Estimated by a model fitted to DFT

formula	theory	remark	work of separation [J/m²]
cubic ScSb(100)/rhombohedral RbTmO$_{2}$(10$\bar{1}$1)	ML-predicted r²SCAN+rVV10	this method failed a lab check: work of separation	0.41